# Predictions of a model fitted to DFT for real and hypothetical materials (not calculations)

| formula | space group | functional | predicted band gap [eV] |
|---|---|---|---|
| monoclinic Co2Mg3La8 | C2/m, #12 | ML-r2SCAN meta-GGA | 0.00 |
| Ta4MnGaGe8N18 | Cmcm | ML-r2SCAN meta-GGA | 0.00 |